A fitted model's guesses for possibly hypothetical materials (not calculations)

We ran ML-DFT (r2SCAN) on ScNi₂AlC in P4/mmm, no. 123 and found that its least unscreened plasma energy over polarisations is 4.04 eV.